Estimated by a model fitted to DFT

Pd2Si(0001) on Rb2PbCl6(111) / surrogate r2SCAN+rVV10 (remark: this method failed a lab check: work of separation) / work of separation 1.34 J/m²
C2/m CoGe(110) on Fddd TiSi2(001) / surrogate r2SCAN+rVV10 / work of separation 3.95 J/m²
NdPt2(110) on PtIn2(110) / surrogate r2SCAN+rVV10 / work of separation 2.4 J/m²
Cu3Au(100) on InTaO4(110) / surrogate r2SCAN+rVV10 (remark: this method failed a lab check: work of separation) / work of separation 1.57 J/m²
Fm-3m YH2(110) on Im-3m Nb(110) / surrogate r2SCAN+rVV10 / work of separation 2.03 J/m²
C2/m Sr2Ru3O10(100) on P-3m1 ZrSe2(0001) / surrogate r2SCAN+rVV10 (remark: this method failed a lab check: work of separation) / work of separation 0.39 J/m²
CuAu(001) on TlBr(100) / surrogate r2SCAN+rVV10 (remark: this method failed a lab check: work of separation) / work of separation 0.67 J/m²
TbAs(100) on MgPd(110) / surrogate r2SCAN+rVV10 / work of separation 1.5 J/m²